Estimates for ideal, clean interfaces

Q: What does surrogate r2SCAN+rVV10 give for TaN(11-20) [P-6m2] on top of BaI2(001) (remark: this method failed a lab check: work of separation)?
A: The W_sep is 0.94 J m⁻².

Task: estimate the surrogate r2SCAN+rVV10 result for C2/m TaAs2(20-1) on Pm-3m Ti3AlN(110).
Answer: W_sep 3.61 J m⁻²

Q: What does surrogate r2SCAN+rVV10 give for P42/nmc ZrO2(100) on P3121 AlAsO4(10-12)?
A: The W_sep is 1.59 J m⁻².

Task: estimate the surrogate r2SCAN+rVV10 result for TiGa3(001) on top of HfS2(0001) (remark: this method failed a lab check: work of separation).
Answer: W_sep 0.97 J m⁻²

Task: estimate the surrogate r2SCAN+rVV10 result for TaRu(110) on top of Nb21S8(100).
Answer: W_sep 4.02 J m⁻²

Q: What does surrogate r2SCAN+rVV10 give for Ta2GaC(0001) on top of Ta2C(0001)?
A: The W_sep is 6.72 J m⁻².

Q: What does surrogate r2SCAN+rVV10 give for Tl2PtCl6(111) on top of Ge(111)?
A: The W_sep is 0.72 J m⁻².

Task: estimate the surrogate r2SCAN+rVV10 result for Pt(001) on Bi2O3(−101) (bismite structure) (remark: this method failed a lab check: a work of adhesion's change between two substrates).
Answer: W_sep 1.29 J m⁻²

Task: estimate the surrogate r2SCAN+rVV10 result for NiAl(110) in contact with corundum-type Al2O3(0001) (remark: this method failed a lab check: a work of adhesion's change between two substrates).
Answer: W_sep 1.34 J m⁻²

Task: estimate the surrogate r2SCAN+rVV10 result for PdGe(101) on top of AgI(110) (remark: this method failed a lab check: work of separation).
Answer: W_sep 0.88 J m⁻²

Task: estimate the surrogate r2SCAN+rVV10 result for Ni(001) in contact with C54-type TiSi2(010) (remark: this method has passed no lab check, and failed one on pairs that react).
Answer: W_sep 4.87 J m⁻²

Q: What does surrogate r2SCAN+rVV10 give for I-42d AgAlS2(101) on R3m BaTiO3(11-20)?
A: The W_sep is 1.09 J m⁻².

Q: What does surrogate r2SCAN+rVV10 give for Co2FeAl(100) on top of Fe2B(101)?
A: The W_sep is 3.74 J m⁻².

Q: What does surrogate r2SCAN+rVV10 give for CaF2(111) on top of NaInS2(10-11)?
A: The W_sep is 0.4 J m⁻².

Q: What does surrogate r2SCAN+rVV10 give for V3B4(110) on top of V(100)?
A: The W_sep is 5.1 J m⁻².

Task: estimate the surrogate r2SCAN+rVV10 result for Au(111) on top of Na2Te(110) (remark: this method failed a lab check: work of separation).
Answer: W_sep 0.89 J m⁻²

Q: What does surrogate r2SCAN+rVV10 give for PdCoO2(0001) on top of YZn(100)?
A: The W_sep is 6.22 J m⁻².

Task: estimate the surrogate r2SCAN+rVV10 result for ZrMo2(111) on top of K2Se(111) (remark: this method failed a lab check: work of separation).
Answer: W_sep 1.33 J m⁻²

Task: estimate the surrogate r2SCAN+rVV10 result for Ag3Sn(001) on top of BaF2(111) (remark: this method failed a lab check: work of separation).
Answer: W_sep 0.36 J m⁻²

Task: estimate the surrogate r2SCAN+rVV10 result for P42/mnm RuO2(110) on Fm-3m Li3Sb(100) (remark: this method failed a lab check: work of separation).
Answer: W_sep 2.24 J m⁻²

Q: What does surrogate r2SCAN+rVV10 give for Y2C(0001) on top of AuSn(10-11)?
A: The W_sep is 2.71 J m⁻².

Task: estimate the surrogate r2SCAN+rVV10 result for Cr2AlC(0001) on top of CaBr2(110) (remark: this method failed a lab check: work of separation).
Answer: W_sep 0.63 J m⁻²

Q: What does surrogate r2SCAN+rVV10 give for YbHg(110) on top of Ta2Te3(20-1)?
A: The W_sep is 1.27 J m⁻².

Task: estimate the surrogate r2SCAN+rVV10 result for ScPt(110) on top of ZnSnP2(110) (remark: this method failed a lab check: work of separation).
Answer: W_sep 2.07 J m⁻²

Task: estimate the surrogate r2SCAN+rVV10 result for I4/mcm Zr2Ni(101) on I4/mcm Ir3Si(001).
Answer: W_sep 5.45 J m⁻²

Task: estimate the surrogate r2SCAN+rVV10 result for Li(110) on top of LaPt2(100).
Answer: W_sep 2.08 J m⁻²

Task: estimate the surrogate r2SCAN+rVV10 result for Pm-3m ZrIr3(100) on I4/mmm Pa(110).
Answer: W_sep 6.4 J m⁻²

Task: estimate the surrogate r2SCAN+rVV10 result for NiGe(101) on top of NiSb2(010).
Answer: W_sep 1.71 J m⁻²

Task: estimate the surrogate r2SCAN+rVV10 result for Pd4S(110) on top of monoclinic MoO2(10-1).
Answer: W_sep 1.53 J m⁻²

Task: estimate the surrogate r2SCAN+rVV10 result for Zr(0001) on top of ZrSi2(010).
Answer: W_sep 4.51 J m⁻²

Task: estimate the surrogate r2SCAN+rVV10 result for Ir(110) on top of Ir3Si(001).
Answer: W_sep 5.36 J m⁻²

Q: What does surrogate r2SCAN+rVV10 give for PtSn2(110) on top of Zr3AlN(010)?
A: The W_sep is 3.45 J m⁻².